Rough figures, taken from calculations and perturbed at random

Q: What does approximate HSE06 give for a Mg atom occupying a Hf site beside Mg replacing a Hf atom in Hf0.5Zr0.5O2 in hafnia's polar orthorhombic form, with Hf and Zr in alternate (001) planes (remark: the host may rearrange around Mg_Hf–Mg_Hf(0); the host may rearrange around Mg_Hf–Mg_Hf(-2))?
A: The thermodynamic charge transition level (0/-2) from the valence band is 1.45 eV.

Task: estimate the approximate HSE06 result for a complex of Mg substituting for Al and the O vacancy in θ-Al2O3.
Answer: neutral complex dissociation energy 3.57 eV

Task: estimate the approximate HSE06 result for B at a Si site next to C substituting for O in α-quartz SiO2 [P3221] (remark: B_Si–C_O(-3) has rearranged away from the named sites; B_Si–C_O(-3) may not be converged).
Answer: binding energy (attraction positive) for B_Si(-1) + C_O(-2) → B_Si–C_O(-3) -1.56 eV

Task: estimate the approximate HSE06 result for the Au_Si substitutional defect next to the Si vacancy in silicon.
Answer: binding energy associated with Au_Si(-1) + v_Si(0) → Au_Si–v_Si(-1) 4.19 eV

Task: estimate the approximate HSE06 result for the Mg_Si-Mg_Si complex in β-Si3N4 (remark: Mg_Si–Mg_Si(-4) may not be converged).
Answer: binding energy for E_F pinned at the conduction band's bottom -2.45 eV

Task: estimate the approximate HSE06 result for Be on Ga's site next to P on N's site in wurtzite GaN (remark: Be_Ga–P_N can rearrange into a lower defect).
Answer: binding energy (positive if they attract) (between neutral defects) 0.91 eV

Task: estimate the approximate HSE06 result for a single N atom replacing O immediately neighbouring Si substituting for Zr in monoclinic ZrO2 [P21/c] (remark: N_O–Si_Zr(+4) has rearranged away from the named sites).
Answer: binding energy (positive if they attract) (N_O(+4) + Si_Zr(0) → N_O–Si_Zr(+4)) 2.06 eV

Q: What does approximate HSE06 give for a nearest-neighbor pair of a N_i interstitial and Ti substituting for Hf in monoclinic HfO2 (remark: Ti_Hf–N_i can rearrange into a lower defect; N_i can rearrange into a lower defect)?
A: The neutral-state association energy is 0.15 eV.

Q: What does approximate HSE06 give for a complex of Be substituting for Ga and a single Zn atom replacing Ga at nearest-neighbour separation in monoclinic Ga2O3?
A: The ε(-1/-2) above the valence band maximum is 1.79 eV.

Q: What does approximate HSE06 give for a complex of the Mg-on-Ga substitution and substitutional Sn on the Ga site at nearest-neighbour separation in zinc-blende GaAs?
A: The fixed-charge binding energy (q = 0) is 0.57 eV.

Task: estimate the approximate HSE06 result for a single La atom replacing Ca adjacent to a single Na atom replacing Ca in fluorite CaF2.
Answer: defect-pair binding energy for La_Ca(+1) + Na_Ca(0) → La_Ca–Na_Ca(+1) 0.36 eV

Task: estimate the approximate HSE06 result for Cd on the In site beside a C atom occupying a P site in zinc-blende InP [F-43m] (remark: C_P–Cd_In can rearrange into a lower defect).
Answer: transition level above valence band (-1/-2) 0.31 eV

Q: What does approximate r2SCAN give for Mo on interstitial sites with charge 0 in ZnTe [F-43m] (zinc-blende) (remark: The search reached its limit of time before it had tried every likely hop, so a lower path is likelier than usual; At the highest saddle the closed shell isn't the lowest electronic state; If the spin changes on the way, to 4 unpaired electrons, the barrier in r2SCAN could be as low as 0.58 eV; If the spin changes on the way, to 4 unpaired electrons, the barrier in HSE06 could be as low as 0.59 eV; If the spin changes on the way, to 2 unpaired electrons, the barrier in r2SCAN in the smaller cell could be as low as 1.16 eV)?
A: The activation energy for migration (in all three dimensions) is 1.86 eV.

Task: estimate the approximate HSE06 result for the nearest-neighbour pair of the Sr-on-La substitution and a single La vacancy in hexagonal La2O3 [P-3m1] (remark: the host may rearrange around Sr_La–v_La(0); the host may rearrange around v_La(0)).
Answer: binding energy of the 0 complex 1.34 eV

Q: What does approximate HSE06 give for the nearest-neighbour configuration of Ga occupying one Sn site and H at an interstitial site in rutile SnO2?
A: The ε(+1/0) referenced to the valence band edge is 0.3 eV.

Task: estimate the approximate HSE06 result for Ga replacing an In atom paired with a missing In atom in bixbyite In2O3.
Answer: ε(0/-1) − E_V 2.04 eV

Q: What does approximate HSE06 give for fluorine substituting for oxygen beside aluminum replacing a germanium atom in alpha-quartz GeO2 [P3121]?
A: The E_B (neutral) is 5.19 eV.

Q: What does approximate HSE06 give for Sc on Si's site next to interstitial C in 4H-SiC?
A: The binding energy (attraction positive) for Sc_Si(-1) + C_i(-1) → Sc_Si–C_i(-2) is 0.66 eV.

Q: What does approximate HSE06 give for a nearest-neighbor pair of a vacancy on the O site and B at a Si site in hafnon, HfSiO4?
A: The +2/+1 level relative to the VBM is 0.04 eV.

Q: What does approximate r2SCAN give for O in interstitial configuration in charge state -2 in CdTe [F-43m] (zinc-blende) (remark: The lowest form's or the saddle's largest moves, in the smaller cell and then in HSE06, add up to over 0.8 Å, so HSE06's value is less sure)?
A: The activation energy for migration (in all three dimensions) is 1.4 eV.

Q: What does approximate r2SCAN give for interstitial oxygen diffusion in C [Fd-3m] (diamond-cubic, charge 0)?
A: The energy barrier for diffusion (excluding formation) (in all three dimensions) is 3.03 eV.

Q: What does approximate r2SCAN give for In(W) diffusing via V(W) in bcc W?
A: The rate-limiting migration barrier (in all three dimensions) is 2.18 eV.

Task: estimate the approximate HSE06 result for one Al atom in place of a host Y atom paired with the O monovacancy at nearest-neighbour distance in cubic Y2O3 [Ia-3].
Answer: energy of the +1/0 transition above the valence band top 3.84 eV

Q: What does approximate HSE06 give for O replacing a N atom paired with the N vacancy in wurtzite AlN?
A: The fixed-charge binding energy for O_N(0) + v_N(-1) → O_N–v_N(-1) is 2.06 eV.

Q: What does approximate HSE06 give for the 1NN complex of C substituting for N with the B-on-N substitution in bulk hexagonal BN?
A: The stabilization energy of the pair in B_N(-1) + C_N(-1) → B_N–C_N(-2) is -1.01 eV.

Task: estimate the approximate HSE06 result for the Hf_In-W_In complex in crystalline InGaZnO4, with Ga and Zn ordered in rows.
Answer: association energy for Hf_In(+1) + W_In(+1) → Hf_In–W_In(+2) -0.23 eV

Task: estimate the approximate HSE06 result for a complex of substitutional Sn on the Zn sublattice and Sn at a Zn site in wurtzite ZnO.
Answer: binding energy (positive if they attract) (between neutral defects) 0.01 eV

Task: estimate the approximate HSE06 result for the +3 state of interstitial Au in tetragonal SrTiO3 (remark: r2SCAN's barrier changed by -0.31 eV from the smaller supercell to the larger, so it may not be converged in the cell's size).
Answer: migration enthalpy (in all three dimensions) 3.02 eV

Q: What does approximate HSE06 give for a complex of an As vacancy and a vacancy on the B site in c-BAs (remark: v_As–v_B(-1) can rearrange into a lower defect; v_As–v_B can rearrange into a lower defect; v_As(0) can rearrange into a lower defect)?
A: The binding energy (positive if they attract) (Fermi level at mid-gap) is 2.41 eV.